Learned estimates of DFT results for possibly hypothetical materials (not calculations):

With ML-r2SCAN meta-GGA, we obtain for copper cobalt sulfide (CuCo3S8) (#148) a universal anisotropy index of 0.21.